{"compound": "NiAl on AlGaSb2(110)", "method": "ML-r2SCAN", "γ_int [J m⁻²]": 1.15}